| formula | method | remark | estimated Tauc band gap [eV] |
|---|---|---|---|
| amorphous Ge25Sb5Te51Se19 | ML-r²SCAN with HSE06's shift | a learned potential made the glass; this method failed a lab check | 0.8 |